Properties predicted by machine learning

Sc₅SbSe₄(0001) [No. 166] was studied in an ML model of the study of adsorption in HSE06+D4 (starting from r²SCAN's structures), where its H adsorption energy (HSE06+D4) equals -1.07 eV. Within an ML model of the study of adsorption in HSE06 (starting from r²SCAN's structures), La₉Ti₁₁Sn₄N₁₃(123̄4) [No. 164] is found to have an Ead of O using HSE06 of -2.52 eV. Within ML-RPBE, La₂RuPd(122) [No. 38] is found to have a RPBE adsorption energy of H of -0.71 eV. Within ML-RPBE, Y₄InTe₃(120) [No. 65] is found to have a RPBE adsorption energy of S of -1.76 eV.